# Values estimated by a neural network for materials that may not exist (not first-principles results)

With ML-r²SCAN+rVV10, we obtain for the VSe₂/1L-SnSe junction a unrelaxed work of separation of 0.40 J/m².